Surrogate-model predictions for materials that may not exist (not first-principles results)

ML-r2SCAN+rVV10 with HSE06 band edges run on R-3 MgTiO3(0001) on P63/mmc K3P(10-10) finished: hole barrier from the film into the substrate = -3.9 eV
ML-r2SCAN+rVV10 with HSE06 band edges run on TiO2 (101) [P42/mnm] with a WS2 (0001) overlayer finished: hole barrier from the film into the substrate = 2.0 eV
ML-r2SCAN+rVV10 with HSE06 band edges run on GeSb2Te4 (0001) with a Ge2As2Te5 (0001) overlayer finished: hole barrier from the film into the substrate = -0.1 eV
ML-r2SCAN+rVV10 with HSE06 band edges run on BP (111)B with a BaO (100) overlayer finished: hole barrier from the film into the substrate = -2.0 eV
ML-r2SCAN+rVV10 with HSE06 band edges run on cubic CdSe (110) with a LaOBr (001) overlayer, lattice match 2 finished: hole barrier from the film into the substrate = -1.7 eV
ML-r2SCAN+rVV10 with HSE06 band edges run on NdBO3 (100) with a BP (110) overlayer (remark: 4f levels left out) finished: hole barrier from the film into the substrate = 3.3 eV
ML-r2SCAN+rVV10 with HSE06 band edges run on Fm-3m CsF(100) on P63/mmc BN(0001), fit 2 finished: hole barrier from the film into the substrate = -0.2 eV
ML-r2SCAN+rVV10 with HSE06 band edges run on ZnAl2Te4 (100) with a PbSe (100) overlayer finished: hole barrier from the film into the substrate = 1.8 eV
ML-r2SCAN+rVV10 with HSE06 band edges run on MgTe (11-20) with a SrCl2 (110) overlayer finished: hole barrier from the film into the substrate = -2.9 eV
ML-r2SCAN+rVV10 with HSE06 band edges run on Cu2O (111) with a La3TaO7 (110) overlayer finished: hole barrier from the film into the substrate = -1.5 eV
ML-r2SCAN+rVV10 with HSE06 band edges run on AlInAs2 (100) [zincblende (110)] with a Bi2OS2 (001) overlayer, lattice match 2 finished: hole barrier from the film into the substrate = -0.7 eV
ML-r2SCAN+rVV10 with HSE06 band edges run on F-43m ZnSe(110) on R-3m BaGeF6(10-10) finished: hole barrier from the film into the substrate = 5.1 eV
ML-r2SCAN+rVV10 with HSE06 band edges run on P-3m1 MgO2H2(0001) on F-43m BN(110) finished: hole barrier from the film into the substrate = 2.0 eV
ML-r2SCAN+rVV10 with HSE06 band edges run on BiF3 (101) with a ZnTe (110) overlayer finished: hole barrier from the film into the substrate = 4.1 eV
ML-r2SCAN+rVV10 with HSE06 band edges run on CaMg2Bi2 (0001) with a CaB2O4 (101) overlayer finished: hole barrier from the film into the substrate = -5.5 eV
ML-r2SCAN+rVV10 with HSE06 band edges run on InAs (100) with a cubic GeTe (100) overlayer finished: hole barrier from the film into the substrate = 0.6 eV
ML-r2SCAN+rVV10 with HSE06 band edges run on Pnnm RuAs2(101) on Fm-3m SrS(100) finished: hole barrier from the film into the substrate = 1.6 eV
ML-r2SCAN+rVV10 with HSE06 band edges run on LaCuO2 (01-12) with a MgS (100) overlayer finished: hole barrier from the film into the substrate = 0.4 eV
ML-r2SCAN+rVV10 with HSE06 band edges run on CuGaBi2 (110) [I-42d] with a BaSnF6 (01-12) overlayer finished: hole barrier from the film into the substrate = -6.6 eV
ML-r2SCAN+rVV10 with HSE06 band edges run on As2Se3 (010) with a ferroelectric orthorhombic HfO2 (100) overlayer finished: hole barrier from the film into the substrate = -2.5 eV
ML-r2SCAN+rVV10 with HSE06 band edges run on BaCu2O2 (001) with a ZnSiAs2 (100) overlayer finished: hole barrier from the film into the substrate = 0.6 eV
ML-r2SCAN+rVV10 with HSE06 band edges run on Bi2Se3 (0001) with a HfSiO4 (101) overlayer finished: hole barrier from the film into the substrate = -1.2 eV
ML-r2SCAN+rVV10 with HSE06 band edges run on TmAs2 (010) [Pnnm] with a MgTiO3 (01-12) overlayer (remark: 4f levels left out) finished: hole barrier from the film into the substrate = -4.0 eV
ML-r2SCAN+rVV10 with HSE06 band edges run on Si3Ge (112) [diamond structure (110)] with a K2SnCl6 (110) overlayer finished: hole barrier from the film into the substrate = -3.1 eV